Q: What does ML-r2SCAN+rVV10 give for Sn as a dilute alloying solute in Sb (R-3m)?
A: The enthalpy of dissolution of the solute from its elemental form is 0.05 eV.

Task: estimate the ML-r2SCAN result for a dilute Ir solute in Co (P63/mmc).
Answer: enthalpy of dissolution of the solute from its elemental form 0.14 eV